Learned estimates of DFT results for known or invented materials:

Calculations on BiCa$_{3}$Zn$_{3}$ (P6$_{3}$/m) with ML-r²SCAN yield a CIE 1976 lightness of 78.7.